Machine-learning estimates, not calculations

{"compound": "Fm-3m PbF2(111) on I-42d ZnGeP2(110)", "method": "ML-r²SCAN+rVV10", "work of separation W_sep [J/m²]": 0.68}
{"compound": "half-Heusler LiZnP(110) covered by trigonal Nd2O2Se(01-11)", "method": "ML-r²SCAN+rVV10", "work of separation W_sep [J/m²]": 0.84}
{"compound": "B2 VTc(110) covered by L21 Co2MnAl(100)", "method": "ML-r²SCAN+rVV10", "work of separation W_sep [J/m²]": 5}
{"compound": "O-terminated PdCoO2(0001) (delafossite structure)/Ca(001) interface", "method": "ML-r²SCAN+rVV10", "remark": "this method has passed no lab check, and failed one on pairs that react", "work of separation W_sep [J/m²]": 4.91}